Crystal, Method, Remark, Electron barrier [eV]
La5Si3 on 4H-SiC(0001), ML-r2SCAN with HSE06 band edges, this method failed a lab check, 1.06
HfIr3 on Si(111), ML-r2SCAN with HSE06 band edges, this method failed a lab check, 0.56
Hf3Ge2 in contact with AlN(0001), ML-r2SCAN with HSE06 band edges, this method failed a lab check, 2.05
YIr in contact with AlN(0001), ML-r2SCAN with HSE06 band edges, this method failed a lab check, 2.51
LuB2 on AlGaN2(000-1), ML-r2SCAN with HSE06 band edges, this method failed a lab check, 0.38
TiIr3 on GaN(0001), ML-r2SCAN with HSE06 band edges, this method failed a lab check, 1.17
"NbN in contact with Si(110), with Se segregation", ML-r2SCAN with HSE06 band edges, this method failed a lab check, 0.36
Rh2Si in contact with β-Ga2O3(-201), ML-r2SCAN with HSE06 band edges, this method failed a lab check, 0.29
NbIr in contact with H-terminated diamond(110), ML-r2SCAN with HSE06 band edges, this method failed a lab check, 4.71
Ti3SiC2 in contact with AlGaN2(10-10), ML-r2SCAN with HSE06 band edges, this method failed a lab check, 1.57
Sc2Sb in contact with SiGe(110), ML-r2SCAN with HSE06 band edges, this method failed a lab check, 0.52
Ti3Pd5 in contact with 4H-SiC(000-1), ML-r2SCAN with HSE06 band edges, this method failed a lab check, 1.39
Mo3Ge in contact with ZnO(0001), ML-r2SCAN with HSE06 band edges, this method failed a lab check, -0.24
Ru2B3 on ZnO(10-10), ML-r2SCAN with HSE06 band edges, this method failed a lab check, -0.11
ZrIr2 in contact with β-Ga2O3(001), ML-r2SCAN with HSE06 band edges, this method failed a lab check, 0.09
RuO2 in contact with 4H-SiC(000-1), ML-r2SCAN with HSE06 band edges, this method failed a lab check, 1.96
Zr3Au in contact with Ga2AsP(001), ML-r2SCAN with HSE06 band edges, this method failed a lab check, 0.84
FeB4 on SiGe(110), ML-r2SCAN with HSE06 band edges, this method failed a lab check, 0.65
Yb3Ge5 in contact with 3C-SiC(110), ML-r2SCAN with HSE06 band edges, this method failed a lab check, 0.60
MoNi3 on N-terminated diamond(111), ML-r2SCAN with HSE06 band edges, this method failed a lab check, 1.20
Sc5Si3 in contact with ZnS(001), ML-r2SCAN with HSE06 band edges, this method failed a lab check, 0.89
ScNiSi in contact with ZnS(110), ML-r2SCAN with HSE06 band edges, this method failed a lab check, 1.19
LaRh2 on SiGe(110), ML-r2SCAN with HSE06 band edges, this method failed a lab check, 0.71
NiZn in contact with CdSe(0001), ML-r2SCAN with HSE06 band edges, this method failed a lab check, -0.18